Neural-network predictions for real and hypothetical materials (not first-principles results)

Compound & Space group & Functional & Estimated energy gap [eV] \\
\hline
monoclinic Mg3Al4Ga4Ge3 & C2/m & ML-r²SCAN & 0.00 \\
HfMg2ScV4Mo3Ru5 & P-6m2 & ML-r²SCAN & 0.00 \\
K2Cu(BrO3)4 & P21/c & ML-r²SCAN & 1.51 \\
trigonal La5In9Ga6Te30 & P-31c & ML-r2SCAN+rVV10 & 1.09 \\
hexagonal SrCu2Ga3 & P6/mmm & ML-r²SCAN & 0.00 \\
tetragonal YPt2SZn & P4/nmm & ML-r²SCAN & 0.00 \\
cubic Co21Ga2Se6 & Fm-3m & ML-revTPSS & 0.00 \\
rhombohedral Cu2Pb2TeSe2 & R-3m & ML-r2SCAN+rVV10 & 0.46 \\